| compound | space group | system | functional | remark | result |
|---|---|---|---|---|---|
| MgAu2F8 | R3m | - | ML-DFT-r2SCAN | - | average electron effective mass 2.26 m_e |
| magnesium scandium sulfide thiospinel | - | Pd-for-Sc substitution (Pd_Sc), at the defect's most favorable μ limit | ML-r2SCAN with HSE06 band edges | further charges may be stable | defect formation energy at mid-gap 1.35 eV |
| K2SeBr2F4 | I4/m | - | ML-r2SCAN+rVV10 | - | average electron effective mass 0.90 m_e |
| InGaO3 | R-3 | N-for-O substitution (N_O) | ML-DFT-HSE06 | further charges may be stable | (0/-) charge transition level above the VBM 2.24 eV |